Properties predicted by machine learning for real and hypothetical materials

| Formula | Theory | Remark | ΔE_c (second layer relative to the first layer) [eV] |
|---|---|---|---|
| β-Al₀.₇₅In₀.₅Ga₀.₇₅O₃/β-Ga₁.₅Al₀.₅O₃ interface grown on β-Al₀.₇₅Ga₁.₂₅O₃(−201) | an ML model of a dielectric-dependent hybrid + spin-orbit coupling | this method failed a lab check | 0.25 |